crystal; space group; system; functional; remark; IP [eV]
F4 Fe1 Sn1 (310); C2/c; from the bulk band edges; ML-hybrid DFT (HSE06); -; 5.41
Ag3In(SbO4)2; C2/m; (112) surface, from the bulk band edges; ML-DFT (r2SCAN); -; 6.02
N4 P1 Sr2 Y1 (101); I-42m; from the bulk band edges; ML-DFT (r2SCAN); -; 2.20
La4 O8 Ti1 (001); C2/m; from the bulk band edges; ML-hybrid DFT (HSE06); -; 6.24
C8H14N2O9Ba (001); C2/c; from the bulk band edges; ML-hybrid DFT (HSE06); -; 7.12
O16 Sr6 W1 (131); Cmmm; from the bulk band edges; ML-hybrid DFT (HSE06); -; 5.31
Ba1 S1 Se2 (100); Cmm2; from the bulk band edges; ML-r2SCAN+rVV10; -; 5.23
La3 O6 Sc1 (111); Ia-3; from the bulk band edges; ML-DFT (r2SCAN); -; 5.06
Co3 H3 Nb1 O8 (001); P2_1/m; from the bulk band edges; ML-r2SCAN+U; -; 5.22
Ga2 Se5 (001); I4/m; from the bulk band edges; ML-r2SCAN+rVV10; -; 5.83
Ba2YAlS5; Cmc21; (010) surface, from the bulk band edges; ML-DFT (r2SCAN); -; 6.45
Y2ZnS4; Pnma; (100) surface, from the bulk band edges; ML-hybrid DFT (HSE06); -; 7.27
CuTiO3; Ama2; (010) surface, from the bulk band edges; ML-r2SCAN+U; -; 6.64
Cd1 F1 Sb1 Sr1 (101); P4/nmm; from the bulk band edges; ML-r2SCAN+rVV10; -; 3.59
C8H24F6N7CuP (01-1); P-1; from the bulk band edges; ML-hybrid DFT (HSE06); -; 6.35
C13H11ClO4 (001); P-1; from the bulk band edges; ML-hybrid DFT (HSE06); -; 5.94
C10H12CdO8; C2/c; (10-1) surface, from the bulk band edges; ML-DFT (r2SCAN); -; 6.21
Mo1 O12 P4 (001); P-1; from the bulk band edges; ML-DFT (r2SCAN); -; 8.16
ordered CoSb1.5As1.5 (010); Cc; from the bulk band edges; ML-hybrid DFT (HSE06); -; 5.07
O6 Sn1 Sr4 (11-20); R-3c; from the bulk band edges; ML-r2SCAN+U; -; 4.34
Er1 Na1 Te2 (0001); R-3m; from the bulk band edges; ML-hybrid DFT (HSE06); 4f levels left out; 3.23
O12 Sc1 Y7 (22-1); C2/c; from the bulk band edges; ML-DFT (r2SCAN); -; 6.16
Al1 P1 S2 Se2 (110); P222; from the bulk band edges; ML-DFT (r2SCAN); -; 6.18
ordered GeS0.5Se0.5 (01-1); P-1; from the bulk band edges; ML-r2SCAN+rVV10; -; 5.14
Mn1 O8 Sr4 Ta1 (111); Cmmm; from the bulk band edges; ML-r2SCAN+U; -; 3.00
Gd2UHfO8; R-3m; (01-15) surface, from the bulk band edges; ML-hybrid DFT (HSE06); -; 7.34
Ca1 O7 Te2 (013); Imma; from the bulk band edges; ML-DFT (r2SCAN); -; 7.60
Cr1 O8 Rb1 S2 (0001); P-3; from the bulk band edges; ML-hybrid DFT (HSE06); -; 6.26
Mg2 O3 Zn1 (10-12); P-3m1; from the bulk band edges; ML-DFT (r2SCAN); -; 5.32
bismuth sulfide (101); P2_1/m; from the bulk band edges; ML-r2SCAN+rVV10; -; 5.91
molybdenum(III) oxide (120); Pbca; from the bulk band edges; ML-hybrid DFT (HSE06); -; 5.14
Y3InO6; Cmc21; (010) surface, from the bulk band edges; ML-DFT (r2SCAN); -; 6.97